ML estimates for materials that may not exist.

[ML-r2SCAN+rVV10 with HSE06 band edges] Fe(110) contact to ML arsenene (remark: this method failed a lab check): electron barrier = 0.79 eV
[ML-r2SCAN with HSE06 band edges] orthorhombic RaTi2O5 [Pnma], interstitial Ti, in the growth that favours it most (remark: further charges may be stable): formation energy with Fermi level in mid gap = -2.02 eV
[ML-r2SCAN+U+rVV10] trigonal V4CrFeO13 [P3m1]: bulk modulus = 84 GPa
[an ML model of the study of adsorption in HSE06 (starting from r2SCAN's structures)] triclinic Sm4Mo2P2Se3O15 [P-1], (010) surface plane: adsorption energy of CO by HSE06 = -0.57 eV
[ML-HSE06 with spin–orbit coupling] GaSb/In0.3125Al0.6875As0.6875P0.3125 heterojunction, coherently strained to (001)-oriented GaP (remark: this method failed a lab check): hole barrier from the first layer into the second = 1.61 eV
[ML-DFT-r2SCAN] monoclinic ThHfN2 [P2/m]: plasma frequency = 4.73 eV
[ML-DFT-r2SCAN] tetragonal Fr2LiZn2AgSe2S2 [I-4m2]: shear modulus = 19.0 GPa
[ML-DFT-PBEsol] cubic Ba2Be9GaNi6 [I-43m]: bulk modulus = 94 GPa
[ML-r2SCAN with HSE06 band edges] Si(001)–PdSn4 interface (remark: this method failed a lab check): electron barrier = 0.61 eV
[ML-DFT-r2SCAN] orthorhombic Ce4VSi4Bi4 [Cmcm]: shear modulus = 38.8 GPa
[ML-DFT-r2SCAN] cubic Fe3Al [Pm-3m] (remark: without LO-TO splitting): top optical phonon = 373 cm-1
[ML-DFT-r2SCAN] S12Au5 [Fd-3m]: predicted band gap = 0.00 eV
[ML-r2SCAN+rVV10 with HSE06 band edges] Pnma Co2Si(100)/C2/c SrGa4O7(100) contact (remark: this method failed a lab check): electron barrier = 1.25 eV
[ML-DFT-r2SCAN] hexagonal HfTi4Ru5 [P6_3/mmc]: energy of formation = -0.74 eV/atom
[ML-HSE06 with spin–orbit coupling] In0.9375Al0.0625As0.875Sb0.125/GaAs heterojunction, coherently strained to (001)-oriented AlAs0.375P0.625 (remark: this method failed a lab check): hole barrier from the first layer into the second = 0.53 eV
[ML-r2SCAN with HSE06's shift] amorphous Si41Hf32Cr27 oxide (remark: a learned potential made the glass; this method failed a lab check): predicted Tauc gap = 4.12 eV